Machine-learning estimates, not calculations

formula, symmetry, case, theory, remark, result
polar orthorhombic HfO2, -, complex of the Hf monovacancy and a vacancy on the Hf sublattice at nearest-neighbour separation, surrogate HSE06, -, binding energy of the pair in charge state -4 0.9 eV
rock-salt MgO, -, Hf on the Mg sublattice and Cu on the Mg sublattice on neighbouring sites, ML-HSE06, shallow levels aren't counted, "+1/0 level, VBM-referenced 5.67 eV"
wurtzite GaN, -, molybdenum atom occupying a gallium site paired with a beryllium atom at an interstitial site, ML-estimated HSE06, shallow levels aren't counted, CBM-referenced depth of ε(+5/+4) 3.13 eV
4H-SiC, P63mc, Cu on Si's site next to interstitial H, estimated HSE06, shallow levels aren't counted, position of the -1/-2 level above the VBM 2.27 eV